Estimates, from a fitted model

Columns: ML-estimated rigidity [gigapascals]; ML-estimated bulk modulus [GPa]; ML-estimated volume per atom [Å³]
Mg0.32Zn0.68SiN2 is 112, 200, 10.52
Ti3Si0.08Ge0.92C2 is 134, 190, 12.23
FeTe4Ge3 is 24.1, 41, 25.4
tetragonal Ti2Ir [I4/mmm] is 79, 190, 15.47
V2CS is 109, 200, 11.52
CdInCuS3 is 21.8, 64, 22.4
V4FeHO12 is 31.7, 65, 12.77
Si2Au is 48.5, 110, 17.73
hexagonal Mo2GeC [P63/mmc] is 102, 230, 12.90
SmFe0.95Mn0.05B4 is 156, 200, 9.99
Sc0.2Fe1.8O3 is 77, 210, 10.27
Cr2Au is 68, 150, 14.65
NiP2O4 is 33.6, 64, 12.13
Mg0.9988Sr0.0012CO3 is 67, 110, 9.32
Y0.86Ba0.14CrO3 is 107, 200, 11.26
Cr3N2 is 149, 270, 9.32
Hf5InSi4PC is 93, 150, 16.50
YRh3B0.86C0.14 is 81, 190, 14.33
Dy0.95Ho0.05 is 24.6, 41, 31.3
F is 3.52, 4.0, 15.15
tetragonal lithium hexafluorostannate [P42/mnm] is 31.4, 49, 11.15
Sr0.9Ca0.1O is 59, 90, 16.71
cubic Ba0.42Ni4Sb9.89Sn2.11 [Im-3] is 42.4, 78, 23.2
cubic FeC0.705S0.235 [Fm-3m] is 90, 190, 9.54